Rough figures, taken from calculations and perturbed at random

{"formula": "4H-SiC", "case": "Al_Si-V_C complex", "xc": "approximate HSE06", "transition level above valence band (0/-1) [eV]": 2.74}
{"formula": "CuAu-I ordered InGaAs2", "sg": "P-4m2", "case": "1NN complex of one S atom in place of a host As atom with S occupying one As site, an ordered alloy", "xc": "approximate HSE06", "binding energy at E_F = the valence band's top [eV]": -0.47}
{"formula": "α-Al2O3", "sg": "R-3c", "case": "first-neighbour pair formed by a vacancy left by a missing O atom and a single C atom replacing O", "xc": "approximate HSE06", "energy of the +2/+1 transition above the valence band top [eV]": 2.64}
{"formula": "wurtzite AlN", "sg": "P63mc", "case": "Be_Al-Hf_Al complex", "xc": "approximate HSE06", "binding energy (Fermi level at the valence band's top) [eV]": 0.24}
{"formula": "ZrSiO4", "sg": "I41/amd", "case": "P substituting for Si beside a La atom occupying a Zr site", "xc": "approximate HSE06", "binding energy, neutral complex from neutral partners [eV]": 5.81}
{"formula": "HfO2", "sg": "Pca21", "case": "single Sr atom replacing Hf and the Sr-on-Hf substitution side by side", "xc": "approximate HSE06", "remark": "the host may rearrange around Sr_Hf–Sr_Hf(+2); the host may rearrange around Sr_Hf(+2)", "binding energy for E_F pinned at the host's own trapped hole's level [eV]": -0.54}
{"formula": "β-Ga2O3", "case": "complex of C at an O site and a Li_i interstitial", "xc": "approximate HSE06", "remark": "the host may rearrange around C_O–Li_i(+3); the host may rearrange around C_O(+2)", "reaction energy gain for C_O(+2) + Li_i(+1) → C_O–Li_i(+3) [eV]": -0.17}
{"formula": "HfZrO4", "sg": "Pc", "case": "Ga on Hf's site next to Ga on Hf's site, an ordered alloy", "xc": "approximate HSE06", "remark": "the host may rearrange around Ga_Hf–Ga_Hf(+1); a lower state of Ga_Hf–Ga_Hf(+1) may be missing; the host may rearrange around Ga_Hf(+1)", "energy lowering upon pairing, Ga_Hf(0) + Ga_Hf(+1) → Ga_Hf–Ga_Hf(+1) [eV]": 2.02}
{"formula": "hexagonal GaN", "case": "Be in place of one Ga atom paired with a Be atom at an interstitial site", "xc": "approximate HSE06", "neutral-state association energy [eV]": 4.7}
{"formula": "alpha-quartz SiO2", "sg": "P3221", "case": "interstitial K beside a C atom occupying an O site", "xc": "approximate HSE06", "reaction energy gain for C_O(-1) + K_i(+1) → C_O–K_i(0) [eV]": 1.55}
{"formula": "Sc2O3", "case": "+2 state of Ta_i, bixbyite, unpaired electrons: 3", "xc": "approximate r2SCAN", "remark": "If the spin changes on the way, to 1 unpaired electrons, the barrier in r2SCAN could be as low as 2.02 eV; If the spin changes on the way, to 1 unpaired electrons, the barrier in HSE06 could be as low as 2.12 eV", "migration enthalpy (in all three dimensions) [eV]": 2.22}
{"formula": "BN", "case": "+1 state of Ga in interstitial configuration, zinc-blende", "xc": "approximate r2SCAN", "rate-limiting migration barrier (in all three dimensions) [eV]": 5.89}
{"formula": "silicon", "case": "H interstitial beside In replacing a Si atom", "xc": "approximate HSE06", "equilibrium binding energy at mid-gap [eV]": 0.66}
{"formula": "monoclinic ZrO2", "sg": "P21/c", "case": "Cl on O's site next to a vacancy of Zr", "xc": "approximate HSE06", "remark": "Cl_O–v_Zr(+1) can rearrange into a lower defect; the host may rearrange around Cl_O–v_Zr(+1); Cl_O–v_Zr can rearrange into a lower defect; the host may rearrange around v_Zr(0); v_Zr can rearrange into a lower defect", "binding energy of the complex formed via Cl_O(+1) + v_Zr(0) → Cl_O–v_Zr(+1) [eV]": 1.71}
{"formula": "C", "sg": "Fd-3m", "case": "interstitial O diffusion, diamond-cubic, charge 0", "xc": "approximate r2SCAN", "activation energy for migration (in all three dimensions) [eV]": 2.56}
{"formula": "diamond-cubic Ge", "case": "interstitial vanadium diffusion, doubly positive, unpaired electrons: 3", "xc": "approximate DFT-r2SCAN", "3D migration barrier [eV]": 1.08}